Output of a DFT surrogate for materials that may not exist.

ML-r²SCAN+rVV10 with HSE06 band edges run on sinoite-type Si2N2O (110) with a Ru (0001) overlayer finished: electron barrier = 4.23 eV
ML-r²SCAN run on BaYO(BO3) (P-6) finished: electronic permittivity by r2SCAN = 3.35
ML-r²SCAN+rVV10 run on a-Zr0.66Al0.22Y0.12O1.83 (remark: a learned potential made the glass) finished: Young's modulus = 139 GPa
ML-r²SCAN and r²SCAN+rVV10 run on CsSbS2 (Cm) finished: static dielectric constant = 12.6
ML-HSE run on Ca3SSe2 (P2) finished: predicted band gap = 3.18 eV
ML-r²SCAN+rVV10 run on R-3m B(01-12) on Fm-3m TaN(100) (remark: this method failed a lab check) finished: work of separation = 3.20 J/m²
ML-r²SCAN run on amorphous Si68Zr32 oxide (remark: a learned potential made the glass) finished: static dielectric constant = 7.09
ML-r²SCAN on a learned potential's paths run on Ba3AlGe3 (Imm2), germanium diffusion via vacancies, path: the easiest finished: migration barrier = 1.21 eV
an ML model of a learned potential run on amorphous silicon lanthanum scandium oxynitride (La/(Si+La+Sc) = 0.37, Sc/(Si+La+Sc) = 0.08, N/(N+O) = 0.12) finished: density = 4.23 g/cm³
ML-r²SCAN+rVV10 run on Ge12H15N5O5 (P-1) finished: hole mass = 3.3 m_e
ML-r²SCAN run on Ca2O(SO4) (C2/m), (40-1) surface finished: ionization energy = 5.61 eV
ML-HSE run on Ba2ZnO3 (C2/c), europium-for-barium substitution (remark: further charges may be stable) finished: transition level above valence band (+1/0) = 2.27 eV